Estimated by a model fitted to DFT

ML-r2SCAN+rVV10 gives the VTc(100) (Pm-3m)/Hf2S(10-12) (P6_3/mmc) interface a W_sep of 4.27 J m⁻².
ML-r2SCAN+rVV10 gives the MgRh2O4(100) (Fd-3m)/Ba2In2O5(100) (Ima2) interface a W_sep of 3.78 J m⁻².
ML-r2SCAN+rVV10 gives the FeNi3(111) (Pm-3m)/Pm(0001) (P6_3/mmc) interface a W_sep of 3.43 J m⁻².
ML-r2SCAN+rVV10 predicts that the MgSe(100) (Fm-3m)/Bi2SiO5(110) (Cmc2_1) interface has a W_sep of 0.4 J m⁻².
ML-r2SCAN+rVV10 predicts that the MnAs(10-10) (P6_3/mmc)/In(110) (I4/mmm) interface has a W_sep of 1.15 J m⁻².
ML-r2SCAN+rVV10 gives the BaAu2O4(100) (I4_1/a)/AlGaN2(010) (Pmc2_1) [wurtzite (10-10)] interface a W_sep of 2.04 J m⁻².
ML-r2SCAN+rVV10 gives Pd(001) on YAlO3(010) (orthorhombic perovskite structure) (remark: this method failed a lab check: a work of adhesion's change between two substrates) a W_sep of 2.06 J m⁻².
ML-r2SCAN+rVV10 gives the ScSi(010) (Cmcm)/Mo2C(101) (Pbcn) interface a W_sep of 3.68 J m⁻².
ML-r2SCAN+rVV10 gives the CoSi2(111) (Fm-3m)/Ca2Pt3O8(0001) (R-3m) interface (remark: this method failed a lab check: work of separation) a W_sep of 0.86 J m⁻².
ML-r2SCAN+rVV10 gives the Mg2PN3(100) (Cmc2_1)/MgO2H2(0001) (P-3m1) interface a W_sep of 1.2 J m⁻².
ML-r2SCAN+rVV10 predicts that the CaZn2P2(10-11) (P-3m1)/MgAl2C2(10-11) (P-3m1) interface has a W_sep of 1.06 J m⁻².
ML-r2SCAN+rVV10 gives the NbRu(101) (P4/mmm)/MnAs(10-10) (P6_3/mmc) interface a W_sep of 2.77 J m⁻².
ML-r2SCAN+rVV10 predicts that the ScB12(100) (Fm-3m)/HoMg(100) (Pm-3m) interface has a W_sep of 4.18 J m⁻².
ML-r2SCAN+rVV10 gives I-42d CuInSe2(110) on R-3m Bi2Se3(0001) a W_sep of 0.22 J m⁻².
ML-r2SCAN+rVV10 predicts that the CoGe(001) (C2/m)/Ta4AlC3(0001) (P6_3/mmc) interface has a W_sep of 4.28 J m⁻².
ML-r2SCAN+rVV10 predicts that Fd-3m YRh2(110) on Pm-3n Nb3Pt(110) has a W_sep of 5.34 J m⁻².
ML-r2SCAN+rVV10 predicts that the RhTe(10-10) (P6_3/mmc)/SiO2(100) (P4_12_12) interface (remark: this method failed a lab check: work of separation) has a W_sep of 1.2 J m⁻².
ML-r2SCAN+rVV10 predicts that the Ni2In3(10-10) (P-3m1)/Cr2AlC(0001) (P6_3/mmc) interface has a W_sep of 3.54 J m⁻².
ML-r2SCAN+rVV10 predicts that the GaF3(10-14) (R-3c)/Na2PtO2(001) (Immm) interface has a W_sep of 0.96 J m⁻².
ML-r2SCAN+rVV10 predicts that the GeTe(11-20) (R3m)/TiO2(101) (I4_1/amd) interface has a W_sep of 0.36 J m⁻².
ML-r2SCAN+rVV10 gives the TaB2(10-12) (P6/mmm)/CoSi(100) (P2_13) interface a W_sep of 3.71 J m⁻².
ML-r2SCAN+rVV10 gives the ZrB2(10-11) (P6/mmm)/AlP(110) (F-43m) interface (remark: this method failed a lab check: work of separation) a W_sep of 1.89 J m⁻².
ML-r2SCAN+rVV10 predicts that the SrAg5(10-10) (P6/mmm)/HfN(100) (Fm-3m) interface has a W_sep of 1.66 J m⁻².
ML-r2SCAN+rVV10 predicts that the CoGa(110) (Pm-3m)/SiO2(110) (I-42d) interface (remark: this method failed a lab check: work of separation) has a W_sep of 1.18 J m⁻².